Estimates from a network trained on simulations for known or invented materials (not first-principles results):

compound; space group; case; functional; remark; result
Li2SiWO6; R3, rhombohedral; -; ML-DFT-r2SCAN; -; bulk elastic modulus 137 GPa
Sr5Mo2N7; P-1, triclinic; -; ML-DFT-HSE06; -; predicted band gap 2.0 eV
LiCrSb2O7; P21; (100) surface, from the bulk band edges; ML-DFT-HSE06; -; ionization potential 8.0 eV
KBr(110)/CaZrO3(100) interface, lattice match 2; -; -; ML-r2SCAN+rVV10 with HSE06 band edges; -; hole barrier from KBr into CaZrO3 -0.3 eV
amorphous SiO2/HfO2 gate stack with 75% Be–25% Ba oxide dipole layer; -; -; ML-DFT-r2SCAN; "a learned potential made the glass; this method failed a lab check; the HfO2 is largely crystalline"; V_t shift -0.42 V
TaPd3 on top of Si(001); -; -; ML-r2SCAN with HSE06 band edges; this method failed a lab check; φ_Bn 0.6 eV
Rb5Ca5Cr3In2H30; C2/c; -; ML-DFT-r2SCAN; -; m_e* 2.1 m_e
HfN(100)–1L TiS3 interface; -; -; ML-r2SCAN+rVV10; -; work of separation without relaxation 3.5 J m-2
ordered Sr0.5Ca0.5; Fm-3m, cubic; -; ML-r2SCAN, quasi-harmonic to first order; -; r2SCAN-calculated average linear thermal expansivity at T = 300 K 20 ppm/K
crystalline TiW on amorphous Al2O3; -; -; ML-DFT-r2SCAN; a learned potential made the glass; ideal work of separation with unrelaxed surfaces 3.6 J m-2
ordered In0.25Al0.75Sb; P-43m, cubic; carbon at the antimony position (C_{Sb}); ML-r2SCAN+rVV10 with HSE06 band edges; further charges may be stable; acceptor level (0/-1) above E_v 0.0 eV
crystalline PdNi–HfO2 interface; -; -; ML-DFT-r2SCAN; a learned potential made the glass; ideal work of separation with unrelaxed surfaces 1.3 J m-2
Ta2C(0001) (anti-CdI2 structure)–Pd(111) interface; -; -; ML-r2SCAN+rVV10; this method failed a lab check; ideal work of separation (W_sep) 5.6 J m-2
Cd2NbMnO6; Fmm2, orthorhombic; -; ML-r2SCAN+U; without LO-TO splitting; highest Γ-point phonon frequency 785 cm-1
NiCu2Au2; C2/m; -; ML-DFT-r2SCAN; -; Drude plasma energy ħΩ_p 5.8 eV
Si0.96875Sn0.03125/Si0.78125Ge0.21875 on Ge(110); -; -; ML-HSE06 + spin-orbit coupling; this method failed a lab check; hole barrier from Si0.96875Sn0.03125 into Si0.78125Ge0.21875 -0.1 eV